{"formula": "a-Ga–Te–Se (17 at.% Ga, 18 at.% Te and 65 at.% Se)", "xc": "ML-r2SCAN", "remark": "a learned potential made the glass", "static dielectric constant ε_0": 16.8}
{"formula": "a-Hf–Si–Te–S (26 at.% Hf, 38 at.% Si, 20 at.% Te and 16 at.% S)", "xc": "ML-r2SCAN", "remark": "a learned potential made the glass", "static dielectric constant ε_0": 16.4}
{"formula": "a-Y–Ge–P–Se (32 at.% Y, 21 at.% Ge, 11 at.% P and 36 at.% Se)", "xc": "ML-r2SCAN", "remark": "a learned potential made the glass", "static dielectric constant ε_0": 20.1}
{"formula": "a-SiGeYBOx (Si:Ge:Y:B = 70:12:9:9)", "xc": "ML-r2SCAN", "remark": "a learned potential made the glass", "static dielectric constant ε_0": 4.91}
{"formula": "amorphous Y65Zr35 oxynitride with 5% N", "xc": "ML-r2SCAN", "remark": "a learned potential made the glass", "static dielectric constant ε_0": 20.8}
{"formula": "a-Si0.698N0.302:H (47 at.% H, ρ = 2.117 g/cm³)", "xc": "ML-r2SCAN", "remark": "a learned potential made the glass", "static dielectric constant ε_0": 7.8}
{"formula": "amorphous Si62Sc19B14Al5 oxide", "xc": "ML-r2SCAN", "remark": "a learned potential made the glass", "static dielectric constant ε_0": 5.61}
{"formula": "amorphous Si90Al10 oxynitride with 77% N", "xc": "ML-r2SCAN", "remark": "a learned potential made the glass", "static dielectric constant ε_0": 7.9}
{"formula": "a-Hf-Al-Si-O-N (cation ratio Hf:Al:Si = 56:35:9, N/(N+O) = 0.2)", "xc": "ML-r2SCAN", "remark": "a learned potential made the glass", "static dielectric constant ε_0": 15.5}
{"formula": "a-TiTaLaBaOx (Ti:Ta:La:Ba = 39:31:16:14)", "xc": "ML-r2SCAN", "remark": "a learned potential made the glass", "static dielectric constant ε_0": 21.3}
{"formula": "a-BiTiLaOx (Bi:Ti:La = 41:40:19)", "xc": "ML-r2SCAN", "remark": "a learned potential made the glass", "static dielectric constant ε_0": 27.3}
{"formula": "amorphous silicon zirconium hafnium oxide (Si0.49Zr0.36Hf0.15O2)", "xc": "ML-r2SCAN", "remark": "a learned potential made the glass", "static dielectric constant ε_0": 10.3}
{"formula": "a-TeBiNbOx (Te:Bi:Nb = 73:24:3)", "xc": "ML-r2SCAN", "remark": "a learned potential made the glass", "static dielectric constant ε_0": 24.4}
{"formula": "amorphous Zr48Mg32Hf20 oxynitride with 13% N", "xc": "ML-r2SCAN", "remark": "a learned potential made the glass", "static dielectric constant ε_0": 20.7}
{"formula": "a-Sc-Ta-B-O-N (cation ratio Sc:Ta:B = 80:14:6, N/(N+O) = 0.45)", "xc": "ML-r2SCAN", "remark": "a learned potential made the glass", "static dielectric constant ε_0": 23.7}
{"formula": "a-In–Si–Te–Se (23 at.% In, 22 at.% Si, 35 at.% Te and 20 at.% Se)", "xc": "ML-r2SCAN", "remark": "a learned potential made the glass", "static dielectric constant ε_0": 14.8}
{"formula": "amorphous P51Zr42Ta7 oxide", "xc": "ML-r2SCAN", "remark": "a learned potential made the glass", "static dielectric constant ε_0": 10.2}
{"formula": "a-SiBSrOx (Si:B:Sr = 70:21:9)", "xc": "ML-r2SCAN", "remark": "a learned potential made the glass", "static dielectric constant ε_0": 4.69}
{"formula": "a-Hf-Al-Si-O-N (cation ratio Hf:Al:Si = 69:25:6, N/(N+O) = 0.3)", "xc": "ML-r2SCAN", "remark": "a learned potential made the glass", "static dielectric constant ε_0": 18.3}
{"formula": "a-ZrBaTiOx (Zr:Ba:Ti = 61:31:8)", "xc": "ML-r2SCAN", "remark": "a learned potential made the glass", "static dielectric constant ε_0": 18.8}
{"formula": "amorphous Bi93Ca7 oxynitride with 42% N", "xc": "ML-r2SCAN", "remark": "a learned potential made the glass", "static dielectric constant ε_0": 26.7}
{"formula": "amorphous tellurium titanium oxide (Te0.87Ti0.13O2)", "xc": "ML-r2SCAN", "remark": "a learned potential made the glass", "static dielectric constant ε_0": 24.3}
{"formula": "amorphous Sn50Ge33In17 oxide", "xc": "ML-r2SCAN", "remark": "a learned potential made the glass", "static dielectric constant ε_0": 12.9}
{"formula": "amorphous Sb89Ga7Y4 oxide", "xc": "ML-r2SCAN", "remark": "a learned potential made the glass", "static dielectric constant ε_0": 14.9}